Cs₂AuBi (#67), Cs-site Sr (Sr_Cs) / ML-r²SCAN with HSE06 band edges (remark: further charges may be stable) / transition level above valence band (0/-1) 1.48 eV
LiAgZrSe₃ (#11), Se on the Ag site (Se_Ag) / ML-DD-RSH-CAM (remark: further charges may be stable) / transition level above valence band (0/-1) 0.75 eV
Cu₂CaSiTe₄ (#121), Cu vacancy (V_Cu) / ML-DD-RSH-CAM (remark: further charges may be stable) / transition level above valence band (0/-1) 0.06 eV
Cd₃ZnTe₄ (#121), Te-site N (N_Te) / ML-r²SCAN+rVV10 with HSE06 band edges (remark: further charges may be stable) / transition level above valence band (0/-1) 0.04 eV
Mg₂CdZn₂Te₅ (#119), Te-site As (As_Te) / ML-HSE (remark: further charges may be stable) / transition level above valence band (0/-1) 0.41 eV
Ge(SeO₃)₂ (#205), O-site S (S_O) / ML-r²SCAN with HSE06 band edges (remark: further charges may be stable) / transition level above valence band (0/-1) 4.87 eV
SiAs4Se8 (F-43m), C on As's site / ML-r²SCAN+rVV10 with HSE06 band edges (remark: further charges may be stable) / transition level above valence band (0/-1) 0.28 eV
CdSnAsP (#24), Cd-site Li (Li_Cd) / ML-HSE (remark: further charges may be stable) / transition level above valence band (0/-1) 0.01 eV
Hg2CdTe3 (Cc), Br on Te's site / ML-r²SCAN with HSE06 band edges (remark: further charges may be stable) / transition level above valence band (0/-1) 0.69 eV
SnTa2O6 (C2/c), W on Ta's site / ML-r²SCAN with HSE06 band edges (remark: further charges may be stable) / transition level above valence band (0/-1) 2.25 eV
CuGaTeSe (Cc), N on Se's site / ML-r²SCAN+rVV10 with HSE06 band edges (remark: further charges may be stable) / transition level above valence band (0/-1) 0.03 eV
GeSeS (#14), S-site P (P_S) / ML-HSE (remark: further charges may be stable) / transition level above valence band (0/-1) 1.46 eV
BeO (P63mc), V on Be's site / ML-r²SCAN with HSE06 band edges (remark: further charges may be stable) / transition level above valence band (0/-1) 7.76 eV
Mg₆WO₈ (#225), interstitial O (Oᵢ) / ML-r²SCAN with HSE06 band edges (remark: further charges may be stable) / transition level above valence band (0/-1) 1.62 eV
Bi₂ZnZrO₆ (#164), Bi-site Sn (Sn_Bi) / ML-r²SCAN with HSE06 band edges (remark: further charges may be stable) / transition level above valence band (0/-1) 1.93 eV
CuInZrSe3 (Cmcm), Nb on Zr's site / ML-HSE (remark: further charges may be stable) / transition level above valence band (0/-1) 0.69 eV
titanium orthosilicate (TiSiO₄) (#216), Si-site Al (Al_Si) / ML-r²SCAN with HSE06 band edges (remark: further charges may be stable) / transition level above valence band (0/-1) 1.79 eV
Er₂OS₂ (#62), O-site N (N_O) / ML-r²SCAN with HSE06 band edges (remark: further charges may be stable; 4f levels left out) / transition level above valence band (0/-1) 0.66 eV
iridium triphosphide (IrP₃) (#204), H interstitial (Hᵢ) / ML-HSE (remark: further charges may be stable) / transition level above valence band (0/-1) 0.12 eV
AlGeO₃ (#162), O-site N (N_O) / ML-r²SCAN with HSE06 band edges (remark: further charges may be stable) / transition level above valence band (0/-1) 2.49 eV
distrontium silicide (Sr₂Si) (#62), Sr vacancy (V_Sr) / ML-r²SCAN with HSE06 band edges (remark: further charges may be stable) / transition level above valence band (0/-1) 0.06 eV
CuHg₂InS₄ (#31), Hg-site Li (Li_Hg) / ML-HSE (remark: further charges may be stable) / transition level above valence band (0/-1) 0.03 eV
Al₂SiO₅ (#2), Al-site S (S_Al) / ML-r²SCAN with HSE06 band edges (remark: further charges may be stable) / transition level above valence band (0/-1) 4.84 eV
SrLa₂O₄ (#63), Sr on the La site (Sr_La) / ML-r²SCAN with HSE06 band edges (remark: further charges may be stable) / transition level above valence band (0/-1) 0.86 eV